{"formula": "DyNaTe2", "sg": "R-3m, #166", "xc": "ML-HSE", "remark": "4f levels left out", "predicted fundamental gap including spin–orbit effects [eV]": 1.47}
{"formula": "Pd2AgNa3O6", "sg": "C2/m, #12", "xc": "ML-r2SCANh", "predicted fundamental gap including spin–orbit effects [eV]": 1.55}
{"formula": "YHfZrGa2", "sg": "P-43m", "xc": "ML-r²SCAN", "predicted fundamental gap including spin–orbit effects [eV]": 0.00}
{"formula": "Sc2Na2Ba6As2O9", "sg": "I4/mmm, #139", "xc": "ML-HSE", "predicted fundamental gap including spin–orbit effects [eV]": 0.82}
{"formula": "Th2La2O7", "sg": "C2/c, #15", "xc": "ML-HSE", "predicted fundamental gap including spin–orbit effects [eV]": 5.33}
{"formula": "Cs7PTe2", "sg": "C2/c, #15", "xc": "ML-HSE", "predicted fundamental gap including spin–orbit effects [eV]": 1.24}
{"formula": "Ga2La6Se9S3", "sg": "Cc, #9", "xc": "ML-HSE", "predicted fundamental gap including spin–orbit effects [eV]": 2.41}
{"formula": "AgIrTi2", "sg": "C2/m, #12", "xc": "ML-r²SCAN", "predicted fundamental gap including spin–orbit effects [eV]": 0.00}
{"formula": "Ga2Be8Ca7O32", "sg": "Cmmm, #65", "xc": "ML-GW (G₀W₀@r2SCAN)", "predicted fundamental gap including spin–orbit effects [eV]": 6.36}
{"formula": "Bi5Ag2Ni4", "sg": "P2/m, #10", "xc": "ML-r2SCAN+rVV10", "predicted fundamental gap including spin–orbit effects [eV]": 0.00}
{"formula": "Al16Si6Sn2TeSe7", "sg": "P21/c", "xc": "ML-r2SCANh", "predicted fundamental gap including spin–orbit effects [eV]": 1.54}
{"formula": "La3IrPd2Al3", "sg": "P-62m", "xc": "ML-r²SCAN", "predicted fundamental gap including spin–orbit effects [eV]": 0.00}
{"formula": "CaSb10O10S6", "sg": "C2/c", "xc": "ML-r²SCAN", "predicted fundamental gap including spin–orbit effects [eV]": 2.02}
{"formula": "Sb2CrO8", "sg": "C2/m", "xc": "ML-HSE", "predicted fundamental gap including spin–orbit effects [eV]": 2.42}
{"formula": "FeKCsP", "sg": "P21/m, #11", "xc": "ML-HSE", "predicted fundamental gap including spin–orbit effects [eV]": 1.06}
{"formula": "BaSO3", "sg": "R3c", "xc": "ML-HSE", "predicted fundamental gap including spin–orbit effects [eV]": 5.81}
{"formula": "FeB5Sn", "sg": "P4/mmm, #123", "xc": "ML-r²SCAN", "predicted fundamental gap including spin–orbit effects [eV]": 0.01}
{"formula": "Al3Si3Ge2", "sg": "Pmma, #51", "xc": "ML-HSE", "predicted fundamental gap including spin–orbit effects [eV]": 0.29}
{"formula": "ZnAgNaGeO4", "sg": "Pc, #7", "xc": "ML-HSE", "predicted fundamental gap including spin–orbit effects [eV]": 2.58}
{"formula": "Al15Ti10Ta20B6C9", "sg": "R3m, #160", "xc": "ML-r²SCAN", "predicted fundamental gap including spin–orbit effects [eV]": 0.00}
{"formula": "MnRbI3", "sg": "P-1, #2", "xc": "ML-r2SCAN+U+rVV10", "predicted fundamental gap including spin–orbit effects [eV]": 3.44}
{"formula": "SnAl2Pd8", "sg": "Immm, #71", "xc": "ML-r²SCAN", "predicted fundamental gap including spin–orbit effects [eV]": 0.00}
{"formula": "V3Ag2TeS6", "sg": "P-43n, #218", "xc": "ML-r²SCAN", "predicted fundamental gap including spin–orbit effects [eV]": 0.04}
{"formula": "In3FeTi5", "sg": "P63/mcm, #193", "xc": "ML-r²SCAN", "predicted fundamental gap including spin–orbit effects [eV]": 0.00}